Machine-learning estimates, not calculations

formula & system & method & remark & result \\
\hline
A-type La2O3 & C_La substitution paired with N substituting for O & ML-estimated HSE06 & shallow levels aren't counted & location of ε(+3/0) above the valence band edge 2.18 eV \\
sapphire (Al2O3) & C_O-Fe_Al pair & estimated HSE06 & shallow levels aren't counted & transition level for -1/-2 relative to the VBM 5.33 eV \\